Surrogate-model predictions (not first-principles results).

When Ag2MgGeSe4 (I-4) is calculated with ML-r²SCANh, the electronic permittivity is 6.52.
We ran ML-DFT-HSE06 on N2H9InP2O8 (Fdd2) and found that its electronic permittivity is 2.54.
When InAl3(LaO3)4 (R32) is calculated with ML-DFT-HSE06, the electronic permittivity is 4.13.
We ran ML-DFT-HSE06 on ClO2F (P212121) and found that its electronic permittivity is 2.56.
When Sr2P2O7 (P21/c) is calculated with ML-r²SCAN+U and HSE06, the electronic permittivity is 2.55.
We ran ML-DFT-HSE06 on Ca2SiO4 (I-42d) and found that its electronic permittivity is 2.70.
When Ba2CeMnO6 (barium cerium manganese oxide) (Fm-3m) is calculated with ML-DFT-HSE06, the electronic permittivity is 5.42.
We ran ML-DFT-HSE06 on AgNdO2 (C2/c) and found that its electronic permittivity is 4.36.